Surrogate-model predictions

Formula	Functional	Remark	Ideal work of separation [J m-2]
orthorhombic Ti3B4 (001)/δ-Ni2Si (101) interface	ML-predicted r2SCAN+rVV10	-	4
trigonal Ti6O (10-10)/fcc Co (110) interface	ML-predicted r2SCAN+rVV10	-	5.5
P4mm BaTiO3(110) on Pbcm CaNb2O4(100)	ML-predicted r2SCAN+rVV10	-	1.1
tetragonal BaTiO3 (100)/c-BN (100) interface	ML-predicted r2SCAN+rVV10	-	2.9
Pm-3n V3Sn(110) on Pbam Pb3O4(100)	ML-predicted r2SCAN+rVV10	this method failed a lab check: work of separation	4.7
tetragonal AgInS2 (101)/trigonal Sm2O2S (0001) interface	ML-predicted r2SCAN+rVV10	-	0.6
orthorhombic Rb2S3 (010)/tetragonal CaHCl (001) interface	ML-predicted r2SCAN+rVV10	-	0.3
C2/m NbTe2(20-1) on Pnma TiSi(001)	ML-predicted r2SCAN+rVV10	-	1.3
Pm-3m ScRh3(111) on P63/mmc AgCoO2(0001)	ML-predicted r2SCAN+rVV10	this method failed a lab check: work of separation	2.7
hexagonal Tc (10-10)/chalcopyrite CuAlTe2 (110) interface	ML-predicted r2SCAN+rVV10	this method failed a lab check: work of separation	2.1
hexagonal MoTe2 (0001)/monoclinic ZnSiO3 (010) interface	ML-predicted r2SCAN+rVV10	-	0.3
Fm-3m ScSb(100) on I4/mmm CsAuCl3(112)	ML-predicted r2SCAN+rVV10	this method failed a lab check: work of separation	1
monoclinic As2Te3 (001)/rhombohedral Ba2PCl (01-12) interface	ML-predicted r2SCAN+rVV10	-	0.6
P63/mmc Mg(10-11) on P63/mmc BaNiO3(10-10)	ML-predicted r2SCAN+rVV10	this method failed a lab check: work of separation	2.5
Fm-3m NaF(100) on P42/mnm SnO2(101)	ML-predicted r2SCAN+rVV10	-	0.6
hexagonal Ti (0001)/hexagonal TaSi2 (0001) interface	ML-predicted r2SCAN+rVV10	-	4.8